Machine-learning estimates, not calculations

W on Hf's site next to interstitial Ni in monoclinic HfO2 (space group P21/c) was studied in surrogate HSE, where its pairing energy for W_Hf⁻¹ + Niᵢ⁻² → (W_Hf–Niᵢ)⁻³ (isolated defects minus complex) equals 1.09 eV.
Sn on Al's site next to interstitial Ni in alpha-Al2O3 (space group R-3c) was studied in ML-estimated HSE, where its pairing energy for Sn_Al⁺¹ + Niᵢ⁺² → (Sn_Al–Niᵢ)⁺³ (isolated defects minus complex) equals -0.98 eV.